Task: estimate the ML model of a dielectric-dependent hybrid with spin–orbit coupling result for the β-Ga0.75Al1.25O3/β-In0.5Al1.5O3 heterojunction, (010) orientation, at the in-plane lattice constant of β-AlGaO3 (remark: this method failed a lab check).
Answer: hole barrier from the first layer into the second 0.1 eV

Q: What does an ML model of a dielectric-dependent hybrid with spin–orbit coupling give for the YIn0.5Al0.5O3/LaLu0.25Al0.75O3 heterojunction, (001) orientation, at the in-plane lattice constant of PrScO3 (remark: this method failed a lab check)?
A: The hole barrier from the first layer into the second is -0.3 eV.

Q: What does an ML model of a dielectric-dependent hybrid with spin–orbit coupling give for the LaSc0.25Ga0.75O3/Sr0.5Ca0.5Sn0.25Ti0.75O3 heterojunction, (001) orientation, at the in-plane lattice constant of KTaO3 (remark: this method failed a lab check)?
A: The hole barrier from the first layer into the second is 0.0 eV.

Q: What does an ML model of a dielectric-dependent hybrid with spin–orbit coupling give for the PbSn0.5Hf0.5O3/AgSbO3 heterojunction, (001) orientation, at the in-plane lattice constant of Ba0.5Pb0.5TiO3 (remark: this method failed a lab check)?
A: The hole barrier from the first layer into the second is 0.0 eV.

Q: What does an ML model of a dielectric-dependent hybrid with spin–orbit coupling give for the KTaO3/Ba0.5Ca0.5Sn0.75Ge0.25O3 heterojunction, (001) orientation, at the in-plane lattice constant of NaTa0.75Nb0.25O3 (remark: this method failed a lab check)?
A: The hole barrier from the first layer into the second is 0.2 eV.

Q: What does an ML model of a dielectric-dependent hybrid with spin–orbit coupling give for the β-Ga1.75Al0.25O3/β-Al1.25In0.25Ga0.5O3 heterojunction, (010) orientation, at the in-plane lattice constant of β-Al0.5In0.25Ga1.25O3 (remark: this method failed a lab check)?
A: The hole barrier from the first layer into the second is 0.2 eV.

Task: estimate the ML model of a dielectric-dependent hybrid with spin–orbit coupling result for the PbTiO3/SrSn0.25Hf0.75O3 heterojunction, (001) orientation, at the in-plane lattice constant of NdGaO3 (remark: this method failed a lab check).
Answer: hole barrier from the first layer into the second 1.7 eV

Task: estimate the ML model of a dielectric-dependent hybrid with spin–orbit coupling result for the β-Al1.25In0.25Ga0.5O3/β-Ga1.75Al0.25O3 heterojunction, (001) orientation, at the in-plane lattice constant of β-Al0.75Ga1.25O3 (remark: this method failed a lab check).
Answer: hole barrier from the first layer into the second -0.2 eV